Estimated by a model fitted to DFT

Task: estimate the ML-predicted r2SCAN+rVV10 result for a TaNi2(110)/BaS(100) stack (remark: this method failed a lab check: work of separation).
Answer: work of separation 1.09 J/m²

Q: What does ML-predicted r2SCAN+rVV10 give for a Ti2Se(100)/TiN(100) stack?
A: The work of separation is 1.82 J/m².

Q: What does ML-predicted r2SCAN+rVV10 give for a Ni3P(100)/Na(110) stack?
A: The work of separation is 1.55 J/m².

Q: What does ML-predicted r2SCAN+rVV10 give for a TiRe(100)/cubic ZrO2(111) stack (remark: this method failed a lab check: work of separation)?
A: The work of separation is 2.19 J/m².

Q: What does ML-predicted r2SCAN+rVV10 give for a ZnGeAs2(110)/Cu2GeSe3(010) stack?
A: The work of separation is 1.44 J/m².

Q: What does ML-predicted r2SCAN+rVV10 give for R-3m Sb2Te3(0001) on Pnma CaH2(011)?
A: The work of separation is 0.34 J/m².

Task: estimate the ML-predicted r2SCAN+rVV10 result for a CaPtF6(11-20)/ThSe2(001) stack.
Answer: work of separation 1.33 J/m²

Task: estimate the ML-predicted r2SCAN+rVV10 result for an IrP3(110)/KMgH3(110) stack.
Answer: work of separation 1.89 J/m²

Task: estimate the ML-predicted r2SCAN+rVV10 result for P63/mmc Ti(10-11) on Fm-3m Ir2P(100).
Answer: work of separation 7.47 J/m²

Q: What does ML-predicted r2SCAN+rVV10 give for Pnnm RuSb2(010) on Fd-3m Mg2GeO4(111)?
A: The work of separation is 1.76 J/m².

Q: What does ML-predicted r2SCAN+rVV10 give for a hexagonal YSi2(11-20)/RbHoS2(0001) stack (remark: this method failed a lab check: work of separation)?
A: The work of separation is 0.32 J/m².

Task: estimate the ML-predicted r2SCAN+rVV10 result for Fm-3m LaBi(100) on Cmcm CsCuO(010) (remark: this method failed a lab check: work of separation).
Answer: work of separation 0.54 J/m²